O_Te in BaTe3 [P-42_1m, No. 113] was studied in ML-HSE06 (remark: further charges may be stable), where its trap level Et − Ev (0/-) equals 1.11 eV.
Nb_Ti in alpha-BaTiP2O8 was studied in ML-DD-RSH-CAM (remark: further charges may be stable), where its trap level Et − Ev (0/-) equals 5.76 eV.
Within ML-r²SCAN+rVV10 with HSE06 band edges, F_Se in AlCuP2Se6 [R3, No. 146] (remark: further charges may be stable) is found to have a trap level Et − Ev (0/-) of 0.79 eV.
Ni_Ga in Ga5As3S3 [Pmm2, No. 25] was studied in ML-HSE06 (remark: further charges may be stable), where its trap level Et − Ev (0/-) equals 0.22 eV.
Within ML-r²SCAN with HSE06 band edges, Al_H in ErOHSe [P3m1, No. 156] (remark: further charges may be stable; 4f levels left out) is found to have a trap level Et − Ev (0/-) of 2.49 eV.
N_Ca in MnZrCa8N8 [Pnma, No. 62] was studied in ML-r²SCAN with HSE06 band edges (remark: further charges may be stable), where its trap level Et − Ev (0/-) equals 1.16 eV.
Within ML-HSE06, P_Gd in Gd2C3O9 [I2_13, No. 199] (remark: further charges may be stable) is found to have a trap level Et − Ev (0/-) of 5.82 eV.
N_O in ZnGeO3 [R3c, No. 161] was studied in ML-HSE06 (remark: further charges may be stable), where its trap level Et − Ev (0/-) equals 2.04 eV.
N on O's site in SnPO3F [P21/c] was studied in ML-r²SCAN+rVV10 with HSE06 band edges (remark: further charges may be stable), where its trap level Et − Ev (0/-) equals 1.09 eV.
Within ML-r²SCAN+rVV10 with HSE06 band edges, Al_Ga in RhGaAg2Se4 [I-4, No. 82] (remark: further charges may be stable) is found to have a trap level Et − Ev (0/-) of 1.16 eV.
Within ML-r²SCAN with HSE06 band edges, O_i in Ga17O21N3 [P1, No. 1] (remark: further charges may be stable) is found to have a trap level Et − Ev (0/-) of 2.67 eV.
Mg_Ga in AlGaScFeN4 [P2_1, No. 4] was studied in ML-DD-RSH-CAM (remark: further charges may be stable), where its trap level Et − Ev (0/-) equals 0.72 eV.
Within ML-HSE06, Sn_As in AlCs3As2 [C2/c, No. 15] (remark: further charges may be stable) is found to have a trap level Et − Ev (0/-) of 0.84 eV.
N_Se in Pm2SeO2 [C222, No. 21] was studied in ML-HSE06 (remark: further charges may be stable; 4f levels left out), where its trap level Et − Ev (0/-) equals 1.22 eV.
Within ML-r²SCAN with HSE06 band edges, As on Te's site in In2TeO6 [P321] (remark: further charges may be stable) is found to have a trap level Et − Ev (0/-) of 1.31 eV.
Within ML-r²SCAN with HSE06 band edges, Li_Ge in GeO2 [Pbcn, No. 60] (remark: further charges may be stable) is found to have a trap level Et − Ev (0/-) of 1.40 eV.
Se_As in SbAsO3 [P2_1/c, No. 14] was studied in ML-HSE06 (remark: further charges may be stable), where its trap level Et − Ev (0/-) equals 2.80 eV.
Within ML-r²SCAN+rVV10 with HSE06 band edges, N_Te in AlInCu2Te4 [I-42m, No. 121] (remark: further charges may be stable) is found to have a trap level Et − Ev (0/-) of 0.02 eV.
Within ML-HSE06, Li_Ca in Ca2SiO4 [P2_1/c, No. 14] (remark: further charges may be stable) is found to have a trap level Et − Ev (0/-) of 0.77 eV.
Bi_O in SrHfP2O8 [P-1, No. 2] was studied in ML-r²SCAN with HSE06 band edges (remark: further charges may be stable), where its trap level Et − Ev (0/-) equals 4.19 eV.
Within ML-HSE06, H_i in Mo3Rb2O10 [C2/c, No. 15] (remark: further charges may be stable) is found to have a trap level Et − Ev (0/-) of 4.51 eV.
Within ML-r²SCAN+rVV10 with HSE06 band edges, H_i in CaAs [P-62m, No. 189] (remark: further charges may be stable) is found to have a trap level Et − Ev (0/-) of 0.01 eV.
Within ML-HSE06, C_O in Rh2O3 [Pbcn, No. 60] (remark: further charges may be stable) is found to have a trap level Et − Ev (0/-) of 1.18 eV.
V_O in KAlSiPbO6 [P31c, No. 159] was studied in ML-r²SCAN with HSE06 band edges (remark: further charges may be stable), where its trap level Et − Ev (0/-) equals 3.22 eV.